Approximate values from a learned model (not simulated directly)

Calculations on Cu<sub>2</sub>MoO<sub>5</sub> [C2/m, No. 12] with ML-HSE yield an electronic permittivity of 3.96. Calculations on a (10-1)-oriented CsO<sub>3</sub> surface [P2<sub>1</sub>/c, No. 14] (from the bulk band edges) with ML-HSE yield an ionization potential of 6.06 eV. Calculations on CdPt on amorphous HfSiO4 with ML-r²SCAN (remark: a learned potential made the glass) yield a unrelaxed work of separation of 0.71 J/m². Calculations on Fm-3m Cu(111) on I-42d AgInS2(101) with ML-r2SCAN+rVV10 (remark: this method failed a lab check) yield a work of separation of 1.49 J/m². Calculations on N on O's site in RbTaO3 [C2/m] with ML-r2SCAN with HSE06 band edges (remark: further charges may be stable) yield a transition level above valence band (+1/0) of 1.57 eV. Calculations on In2Hf3O9 [C2] (at 300 K) with ML-r²SCAN yield an isotopically pure lattice thermal conductivity of 4.8 W/(m K). Calculations on a Bi<sub>2</sub>Ti<sub>4</sub>O<sub>11</sub>(201)/Si(100) heterostructure, lattice match 2 with ML-r2SCAN+rVV10 with HSE06 band edges yield a valence offset (film less substrate) of -2.57 eV. Calculations on a (100)-oriented SD-Li<sub>2</sub>PO<sub>2</sub>N surface with ML-r²SCAN yield an ionization potential of 5.14 eV. With an ML model of a dielectric-dependent hybrid with spin–orbit coupling, we obtain for the junction between β-AlIn<sub>x</sub>Ga<sub>1−x</sub>O<sub>3</sub> (x = 0.5) and β-AlGaO<sub>3</sub> on a (010) β-Al<sub>0.5</sub>Ga<sub>1.5</sub>O<sub>3</sub> substrate (remark: this method failed a lab check) an electron barrier from the first layer into the second of 1.16 eV. Calculations on Ta<sub>6</sub>V<sub>4</sub>Si<sub>10</sub>Ni<sub>3</sub>Au<sub>2</sub> [R3, No. 146] with ML-r²SCAN yield an energy of formation of -0.47 eV per atom. Calculations on melt-quenched amorphous Si<sub>0.46</sub>Ta<sub>0.33</sub>La<sub>0.12</sub>Y<sub>0.09</sub>O<sub>1.231</sub>N<sub>0.553</sub> with an ML model of a learned potential yield a density of 5.37 g/cm³. Calculations on melt-quenched amorphous (B<sub>2</sub>O<sub>3</sub>)<sub>0.274</sub>(SiO<sub>2</sub>)<sub>0.519</sub>(Y<sub>2</sub>O<sub>3</sub>)<sub>0.207</sub> with ML-r2SCAN with HSE06's shift (remark: a learned potential made the glass; this method failed a lab check) yield an estimated Tauc gap of 6.64 eV. With ML-r2SCAN+rVV10, we obtain for the Pd(111)/MgF<sub>2</sub>(101) interface (remark: this method failed a lab check) a work of separation of 0.59 J/m². Calculations on Ba<sub>4</sub>SrZn<sub>2</sub>CdF<sub>16</sub> [P2<sub>1</sub>/m, No. 11] with ML-r²SCAN yield an estimated band gap of 5.43 eV. Calculations on SrTh(YO<sub>3</sub>)<sub>2</sub> [Pmc2<sub>1</sub>, No. 26] with ML-HSE yield an electronic permittivity of 3.84. Calculations on a ScCu/ZnO(0001) Schottky contact with ML-r2SCAN with HSE06 band edges (remark: this method failed a lab check) yield an electron barrier of -0.38 eV. With ML-HSE06 with spin–orbit coupling, we obtain for the junction between CdS<sub>1−x</sub>Se<sub>x</sub> (x = 0.375) and In<sub>x</sub>Ga<sub>1−x</sub>As (x = 0.875) on a (001) GaSb substrate (remark: this method failed a lab check) an electron barrier from the first layer into the second of -0.37 eV. Calculations on Nb<sub>6</sub>Sn<sub>4</sub>Os<sub>3</sub>O<sub>15</sub> [Imm2, No. 44] with ML-r²SCAN yield a bulk modulus of 148 GPa. With ML-r²SCAN, we obtain for CaHfS<sub>3</sub> [Pnma, No. 62] (300 K) an isotopically pure lattice thermal conductivity of 2.47 W/(m K). Calculations on a Fe interstitial defect in InGaP<sub>2</sub> [R3m, No. 160] with an ML model of the study of a defect (r2SCAN, against HSE06's band edges) (remark: further charges may be stable) yield a defect's formation energy in mid-gap, under the growth that favours it of 2.37 eV. Calculations on Zr<sub>4</sub>RhIr<sub>2</sub> [R-3m, No. 166] with ML-r²SCAN yield an energy of formation of -0.85 eV per atom. With ML-r2SCAN+rVV10, we obtain for melt-quenched amorphous Si<sub>0.68</sub>B<sub>0.32</sub>O<sub>0.394</sub>N<sub>0.964</sub> (remark: a learned potential made the glass) a density of 2.65 g/cm³. With ML-r²SCAN, we obtain for HfSc<sub>9</sub>Nb<sub>2</sub>Al<sub>4</sub> [P1, No. 1] a bulk modulus of 81 GPa. With ML-HSE, we obtain for melt-quenched amorphous Si<sub>5</sub>Te<sub>41</sub>S<sub>54</sub> (remark: a learned potential made the glass) an estimated gap without tail states of 1.73 eV. Calculations on melt-quenched amorphous Ge<sub>21</sub>Se<sub>49</sub>S<sub>30</sub> with ML-r²SCAN (remark: a learned potential made the glass) yield a static dielectric constant of 6.54. Calculations on Sr<sub>5</sub>Nb<sub>2</sub>N<sub>7</sub> [P-1, No. 2] with ML-r²SCAN yield a hole mass of 7.9 m_e. Calculations on PuTiCl<sub>3</sub>F<sub>3</sub> [Cm, No. 8] with ML-r2SCAN+U+rVV10 yield a mean electron mass of 16.1 electron masses. With an ML model of a dielectric-dependent hybrid with spin–orbit coupling, we obtain for SrSn0.25Ti0.75O3/AgTaO3 on BaSnO3(001) (remark: this method failed a lab check) a hole barrier from the first layer into the second of -0.32 eV. Calculations on paired Lu-on-S and S-on-Lu antisites in Lu<sub>4</sub>N<sub>2</sub>S<sub>3</sub> [C2/m, No. 12] (charge: 0) with ML-r²SCAN yield an energy to exchange two nearby atoms of 8.37 eV. With ML-r²SCAN, we obtain for RuGe [P2<sub>1</sub>3, No. 198] (300 K) an isotopically pure lattice thermal conductivity of 9.6 W/(m K). Calculations on migration of the Mn vacancy in Mn<sub>3</sub>Ca<sub>3</sub>As<sub>2</sub>P<sub>4</sub> [P-62m, No. 189] (ion charge: 2, path: the easiest) with ML-HSE06 on a learned potential's paths yield a migration barrier of 1.28 eV. With ML-r²SCAN, we obtain for RbRaAs [F-43m, No. 216] an electronic permittivity of 6.43.